Surrogate-model predictions

{"formula": "SrSe (100)/Sr2Ge (100) stack", "xc": "ML-r²SCAN+rVV10", "work of separation [J/m²]": 0.66}
{"formula": "LaMg2 (110)/Be (10-11) stack", "xc": "ML-r²SCAN+rVV10", "work of separation [J/m²]": 2.19}
{"formula": "Hf (10-11)/NbC (100) stack", "xc": "ML-r²SCAN+rVV10", "work of separation [J/m²]": 3.76}
{"formula": "HfRu (110)/CdTe (111)A stack", "xc": "ML-r²SCAN+rVV10", "remark": "this method failed a lab check: work of separation", "work of separation [J/m²]": 1.65}
{"formula": "Fm-3m Ag(111) on Fd-3m MgCu2(110)", "xc": "ML-r²SCAN+rVV10", "work of separation [J/m²]": 2.29}
{"formula": "Y2BiO2 (101)/ZrTe5 (010) stack", "xc": "ML-r²SCAN+rVV10", "work of separation [J/m²]": 0.65}
{"formula": "Cs (100)/Ir (100) stack", "xc": "ML-r²SCAN+rVV10", "work of separation [J/m²]": 1.71}
{"formula": "I4/mmm Hf3Te2(001) on Pnma YCuS2(100)", "xc": "ML-r²SCAN+rVV10", "remark": "this method failed a lab check: work of separation", "work of separation [J/m²]": 0.3}
{"formula": "YbHg (110)/RuB2 (100) stack", "xc": "ML-r²SCAN+rVV10", "work of separation [J/m²]": 2.66}
{"formula": "TaAs2 (10-1)/Ni3Si (100) stack", "xc": "ML-r²SCAN+rVV10", "work of separation [J/m²]": 3.3}
{"formula": "Mg2SiO4 (101)/MgAl2O4 (100) stack", "xc": "ML-r²SCAN+rVV10", "work of separation [J/m²]": 2.42}
{"formula": "Pt3Si (10-1)/CaAg (001) stack", "xc": "ML-r²SCAN+rVV10", "work of separation [J/m²]": 2.66}